Task: estimate the ML-r2SCAN+rVV10 result for Sr3ZrSe5 (C2/c, #15).
Answer: bulk modulus 45.0 GPa

Q: What does ML-HSE06 give for the (021) surface of Ni3CoO4 (Cmmm) (from the bulk band edges)?
A: The ionization potential is 5.36 eV.

Task: estimate the ML-r²SCAN result for a (201)-oriented PtAg5 surface (C2/m, #12).
Answer: work function 4.51 eV

Task: estimate the ML-r²SCAN result for Ca2MgZn3Sn4 (P-4m2).
Answer: energy of formation -0.35 eV per atom

Task: estimate the ML-r²SCAN result for BaRhZnIn (R3m, #160).
Answer: predicted band gap 0.00 eV

Q: What does ML-r2SCAN+rVV10 give for CuIn2Se2S2 (C2, #5)?
A: The bulk modulus is 39.4 GPa.

Q: What does ML-HSE06 give for Al on Mg's site in SrMgGe (Pnma) (remark: further charges may be stable)?
A: The transition level above valence band (0/-1) is 0.45 eV.

Task: estimate the ML model of a dielectric-dependent hybrid + spin-orbit coupling result for the interface of K0.5Na0.5TaO3 with Ba0.5Pb0.5SnO3 grown on BaHf0.75Sn0.25O3(001) (remark: this method failed a lab check).
Answer: hole barrier from the first layer into the second 0.13 eV

Q: What does ML-r²SCAN give for V solute in Ni at 800 K?
A: The free energy of segregation to grain boundaries is -0.18 eV.

Q: What does ML-r²SCAN give for a neutral Sc vacancy (V(Sc)) in RhSc2 (Cmce, #64) (Sc-rich)?
A: The defect formation energy is 1.94 eV.

Q: What does ML-r²SCAN give for LaScCuZn (F-43m, #216)?
A: The plasma frequency is 4.20 eV.

Task: estimate the ML-HSE06 result for an Al atom occupying a Zn lattice site (Al(Zn)) in Mg2ZnS3 (Cc, #9) (remark: further charges may be stable).
Answer: transition level above valence band (+1/0) 4.00 eV

Q: What does ML-r2SCAN+rVV10 with HSE06 band edges give for the PdTe2–ML MoTe2 interface (remark: this method failed a lab check)?
A: The electron barrier is 0.84 eV.

Task: estimate the ML-HSE06 + spin-orbit coupling result for GaSb/In0.25Al0.75As0.75Sb0.25 on AlAs0.3125Sb0.6875(001) (remark: this method failed a lab check).
Answer: electron barrier from the first layer into the second -0.01 eV

Task: estimate the ML-r2SCAN+rVV10 result for C13H6F5P (P-1, #2).
Answer: mean electron mass 4.8 electron masses

Task: estimate the ML-r2SCAN+rVV10 result for Nb(110)/tetragonal BaTiO3(210) (remark: this method failed a lab check).
Answer: work of separation 2.09 J/m²

Task: estimate the ML-r2SCAN+rVV10 with HSE06 band edges result for Ir(111) on MgWO4(010) (wolframite structure).
Answer: electron barrier 1.15 eV

Q: What does an ML model of a learned potential give for melt-quenched amorphous Ga–Ge–Sb–Te–S (16 at.% Ga, 6 at.% Ge, 15 at.% Sb, 25 at.% Te and 38 at.% S)?
A: The density is 4.50 g/cm³.

Task: estimate the ML-HSE06 result for Li3GeF8 (C222).
Answer: predicted band gap 3.51 eV

Q: What does ML-HSE06 + spin-orbit coupling give for the interface of GaAs0.75P0.25 with Al0.1875Ga0.8125As grown on InP(110) (remark: this method failed a lab check)?
A: The electron barrier from the first layer into the second is 0.07 eV.

Task: estimate the ML-r²SCAN result for a (100)-oriented Nb4Zr surface (P4/n, #85).
Answer: work function 3.60 eV

Task: estimate the ML-HSEsol result for PbSn15S32 (R-3m).
Answer: energy of formation -0.43 eV per atom

Q: What does ML-HSE06 + spin-orbit coupling give for the interface of GaN0.4375P0.5625 with Al0.375Ga0.625Sb grown on InAs(001) (remark: this method failed a lab check)?
A: The hole barrier from the first layer into the second is -0.35 eV.

Q: What does ML-r2SCAN+rVV10 give for Sr12Y4Ga2Si3Sb8 (I-42d, #122)?
A: The plasma frequency is 0.93 eV.